Estimates from a network trained on simulations for materials that may not exist (not first-principles results).

Calculations on non-crystalline TaHfScOx (Ta:Hf:Sc = 71:16:13) with ML-r2SCAN with HSE06's shift (remark: a learned potential made the glass; this method failed a lab check) yield an estimated Eg (Tauc) of 4.75 eV.